{"compound": "monolayer WSi₂N₄/Td-MoTe₂ interface", "method": "ML-r²SCAN+rVV10", "unrelaxed work of separation [J/m²]": 0.3}
{"compound": "amorphous Si51Ag15S18Te16", "method": "ML-r²SCAN+rVV10", "remark": "a learned potential made the glass", "density [g/cm³]": 4.2}
{"compound": "AlIr on amorphous Al2O3 with 4.5 O/nm² between them", "method": "ML-DFT-r2SCAN", "remark": "a learned potential made the glass; this method failed a lab check", "effective work function [eV]": 4.8}
{"compound": "Cs₃VSe₄", "space_group": "I4̄3m, cubic", "system": "(100) facet", "method": "ML-r²SCAN+D4", "ionization energy [eV]": 4.3}
{"compound": "amorphous silicon magnesium oxide (Mg/(Si+Mg) = 0.23)", "method": "an ML model of a learned potential", "density [g/cm³]": 2.3}
{"compound": "PbTiO₃/BaₓPb₁₋ₓTiO₃ (x = 0.5) interface, (001) orientation, at the in-plane lattice constant of BaSnO₃", "method": "an ML model of a dielectric-dependent hybrid + spin-orbit coupling", "remark": "this method failed a lab check", "electron barrier from the first layer into the second [eV]": 0.0}
{"compound": "amorphous Ga–Ta–Se (14 at.% Ga, 10 at.% Ta and 76 at.% Se)", "method": "ML-r²SCAN+D3", "remark": "a learned potential made the glass", "estimated gap without tail states [eV]": 1.4}
{"compound": "KTa0.5Nb0.5O3/SrZr0.75Sn0.25O3 on SrSn0.5Ti0.5O3(001)", "method": "an ML model of a dielectric-dependent hybrid + spin-orbit coupling", "remark": "this method failed a lab check", "hole barrier from the first layer into the second [eV]": 0.4}
{"compound": "SrLiCaB₃O₇", "space_group": "Amm2, orthorhombic", "method": "ML-DFT-r2SCAN", "electronic permittivity": 2.7}
{"compound": "CsNa9Cu2Cl12", "space_group": "Fm-3m", "method": "ML-DFT-HSE06", "electronic permittivity": 2.6}
{"compound": "Hf₄In₄SnPd₃Pt₄", "space_group": "F4̄3m, cubic", "method": "ML-DFT-r2SCAN", "bulk modulus [GPa]": 155}
{"compound": "monolayer PbI₂/Ti(0001) interface", "method": "ML-r²SCAN+rVV10", "unrelaxed work of separation [J/m²]": 3.1}
{"compound": "amorphous TiPbZrOx (Ti:Pb:Zr = 74:14:12)", "method": "ML-r²SCAN+rVV10", "remark": "a learned potential made the glass", "density [g/cm³]": 5.0}
{"compound": "Pb₂ZrTiO₆", "space_group": "P4mm, tetragonal", "system": "Cu_Pb defect, in the growth that favours it most", "method": "ML-r²SCAN with HSE06 band edges", "remark": "further charges may be stable", "formation energy with Fermi level in mid gap [eV]": 1.1}
{"compound": "InP/InₓAl₁₋ₓAs (x = 0.25) interface, (001) orientation, at the in-plane lattice constant of InAs", "method": "ML-HSE06 + spin-orbit coupling", "remark": "this method failed a lab check", "electron barrier from the first layer into the second [eV]": 0.5}
{"compound": "Fm-3m CaF2(110) on Cmc21 BaZnF4(110)", "method": "ML-r²SCAN+rVV10 with HSE06 band edges", "valence offset (film less substrate) [eV]": -1.0}
{"compound": "ZnIn₂TeSe₃", "space_group": "P1, triclinic", "system": "Hᵢ defect, in the growth that favours it most", "method": "ML-r²SCAN+rVV10 with HSE06 band edges", "remark": "further charges may be stable", "formation energy with Fermi level in mid gap [eV]": 1.3}
{"compound": "Li2ZnF4", "space_group": "C2/m", "method": "ML-DFT-r2SCAN", "shear modulus [GPa]": 25}
{"compound": "ZrS(001) deposited on RuTe₂(111), fit 3", "method": "ML-r²SCAN+rVV10 with HSE06 band edges", "remark": "this method failed a lab check", "electron barrier [eV]": -0.4}
{"compound": "LaScO₃/CaₓPb₁₋ₓSnO₃ (x = 0.5) interface, (001) orientation, at the in-plane lattice constant of PbSn₀.₅Ti₀.₅O₃", "method": "an ML model of a dielectric-dependent hybrid + spin-orbit coupling", "remark": "this method failed a lab check", "electron barrier from the first layer into the second [eV]": -2.2}
{"compound": "ZnAl₂SiN₄", "space_group": "P4/nmm, tetragonal", "system": "V_N defect", "method": "ML-DD-RSH-CAM", "remark": "further charges may be stable", "transition level above valence band (+1/0) [eV]": 4.4}
{"compound": "CaC6", "space_group": "Cmmm", "method": "ML-DFT-r2SCAN", "bulk modulus [GPa]": 149}
{"compound": "Ag₂SnGeSe₄", "space_group": "Pmn2₁, orthorhombic", "method": "ML-DFT-r2SCAN", "static permittivity": 18}
{"compound": "Ca₃GaN₃", "space_group": "P2₁/c, monoclinic", "system": "(011) facet", "method": "ML-r²SCAN+rVV10", "surface energy [J/m2]": 1.3}